Predictions of a model fitted to DFT for real and hypothetical materials (not first-principles results):

Crystal & Method & ρ [g/cm^3] \\
\hline
amorphous Ge9Ga13Te66S12 & an ML model of a learned potential & 5.16 \\
glassy 78SiO$_{2}$·18.3Al$_{2}$O$_{3}$·3.7Y$_{2}$O$_{3}$ & an ML model of a learned potential & 2.50 \\
glassy Ge$_{7}$As$_{41}$Se$_{43}$S$_{9}$ & an ML model of a learned potential & 4.04 \\
amorphous As68Y32 oxynitride with 7% N & an ML model of a learned potential & 4.31 \\
amorphous Si77Sr23 oxynitride with 23% N & an ML model of a learned potential & 3.02 \\
amorphous Si68Al23Y9 oxynitride with 34% N & an ML model of a learned potential & 2.95 \\
amorphous Nb51As42Y7 oxide & an ML model of a learned potential & 4.22 \\
glassy Si$_{0.56}$Ta$_{0.44}$O$_{1.204}$N$_{0.677}$ & an ML model of a learned potential & 5.01 \\
amorphous Ta49Sc46Ti5 oxynitride with 36% N & an ML model of a learned potential & 6.05 \\
amorphous As53Ge11Se36 & an ML model of a learned potential & 4.35 \\
glassy Te$_{74}$S$_{26}$ & an ML model of a learned potential & 5.19 \\
amorphous Ge29As16Se55 & an ML model of a learned potential & 4.28 \\